Estimates, from a fitted model

# ML-estimated formation enthalpy per atom [eV atom⁻¹]; ML-estimated melting point [kelvin]; ML-estimated total thermal conductivity [W/(m K)]; ML-estimated elastic modulus [gigapascals]
TcLiO4: -1.7 720 2.77 39.5
Sr₂TeBr₂ (No. 139): -2.3 1300 1.45 37.8
Pr₂ZnN₃: -1.2 1800 3.08 166
Rb₆Dy₂Hf₃Br₂₄: -1.9 970 0.416 17.8
Pt₄S: -0.03 1400 13.0 124
BaPr₂Te₄: -1.8 1700 0.93 52
Li₃WN₃: -0.76 1200 4.69 102
Co₀.₇Fe₂.₃O₄: -1.6 1700 7.6 174
FeAg₂SnSe₄: -0.31 980 0.72 40.2
BaSnSiO₅: -2.8 1900 2.69 129
K₂H₂SeO₅ (No. 4): -1.4 650 1.11 27.3
Br₂N₂O: 0.15 290 1.56 12.4
(PH4)2MnBr4: -0.47 440 1.14 16.3
Sb₃Ru: -0.23 1300 4.72 144
ScBr3: -2.0 1000 1.70 25.9
ScTe0.77S0.23I: -1.5 1300 1.63 37.6